# Predictions of a model fitted to DFT for real and hypothetical materials (not calculations)

ML-r2SCAN run on a-Se0.55Ge0.4In0.05 (remark: a learned potential made the glass) finished: static dielectric constant = 19
ML-r2SCAN run on a-Se0.5S0.26Ge0.24 (remark: a learned potential made the glass) finished: static dielectric constant = 6.7
ML-r2SCAN run on a-Se0.66Si0.18S0.16 (remark: a learned potential made the glass) finished: static dielectric constant = 6.2
ML-r2SCAN run on a-Ge0.36Zn0.35Ga0.25Sn0.04O1.53 (remark: a learned potential made the glass) finished: static dielectric constant = 11
ML-r2SCAN run on a-Se0.5Sc0.32P0.18 (remark: a learned potential made the glass) finished: static dielectric constant = 18
ML-r2SCAN run on a-Se0.76Pb0.24 (remark: a learned potential made the glass) finished: static dielectric constant = 20
ML-r2SCAN run on a-Se0.88Al0.12 (remark: a learned potential made the glass) finished: static dielectric constant = 9
ML-r2SCAN run on amorphous Ge55N45 oxynitride with 32% N (remark: a learned potential made the glass) finished: static dielectric constant = 6.9
ML-r2SCAN run on amorphous Si74Ca26 oxynitride with 38% N (remark: a learned potential made the glass) finished: static dielectric constant = 8
ML-r2SCAN run on a-S0.7Te0.16Ge0.14 (remark: a learned potential made the glass) finished: static dielectric constant = 8
ML-r2SCAN run on amorphous As53Sb14Te33 (remark: a learned potential made the glass) finished: static dielectric constant = 29
ML-r2SCAN run on a-Zn0.92Bi0.08O1.04 (remark: a learned potential made the glass) finished: static dielectric constant = 14
ML-r2SCAN run on a-Si0.86Nb0.14O2.07 (remark: a learned potential made the glass) finished: static dielectric constant = 4.7
ML-r2SCAN run on amorphous As11Ge9Sb8Se72 (remark: a learned potential made the glass) finished: static dielectric constant = 11
ML-r2SCAN run on amorphous Si78Zr12Fe10 oxide (remark: a learned potential made the glass) finished: static dielectric constant = 5.2
ML-r2SCAN run on a-Al0.38In0.36Mg0.26O1.37 (remark: a learned potential made the glass) finished: static dielectric constant = 12
ML-r2SCAN run on a-Hf0.42La0.33Al0.25O1.71 (remark: a learned potential made the glass) finished: static dielectric constant = 19
ML-r2SCAN run on amorphous Al61Si33Sn6 oxide (remark: a learned potential made the glass) finished: static dielectric constant = 7.2
ML-r2SCAN run on a-Si0.83Hf0.12Al0.05O1.98 (remark: a learned potential made the glass) finished: static dielectric constant = 4.8
ML-r2SCAN run on amorphous B40Co36Al24 oxide (remark: a learned potential made the glass) finished: static dielectric constant = 8
ML-r2SCAN run on a-B0.74Si0.13Al0.13O1.57 (remark: a learned potential made the glass) finished: static dielectric constant = 3.8
ML-r2SCAN run on a-Se0.6Te0.25As0.15 (remark: a learned potential made the glass) finished: static dielectric constant = 17
ML-r2SCAN run on a-Si0.72Pb0.2Al0.08O1.76 (remark: a learned potential made the glass) finished: static dielectric constant = 6.4
ML-r2SCAN run on a-Zr0.42Sc0.36Ta0.19Mg0.03O1.89 (remark: a learned potential made the glass) finished: static dielectric constant = 22
ML-r2SCAN run on amorphous Si59B23Li18 oxide (remark: a learned potential made the glass) finished: static dielectric constant = 4.5
ML-r2SCAN run on amorphous Si91Al9 oxynitride with 71% N (remark: a learned potential made the glass) finished: static dielectric constant = 8
ML-r2SCAN run on a-Zn0.55Te0.19Ge0.17Ga0.09O1.41 (remark: a learned potential made the glass) finished: static dielectric constant = 13
ML-r2SCAN run on amorphous silicon yttrium aluminum oxynitride (Y/(Si+Y+Al) = 0.25, Al/(Si+Y+Al) = 0.08, N/(N+O) = 0.18) (remark: a learned potential made the glass) finished: static dielectric constant = 9
ML-r2SCAN run on amorphous silicon calcium oxynitride (Ca/(Si+Ca) = 0.16, N/(N+O) = 0.43) (remark: a learned potential made the glass) finished: static dielectric constant = 8
ML-r2SCAN run on a-Zr0.63Si0.37O2 (remark: a learned potential made the glass) finished: static dielectric constant = 14
ML-r2SCAN run on a-W0.93Ti0.07O2.93 (remark: a learned potential made the glass) finished: static dielectric constant = 13
ML-r2SCAN run on a-W0.48La0.4Ti0.12O2.28 (remark: a learned potential made the glass) finished: static dielectric constant = 16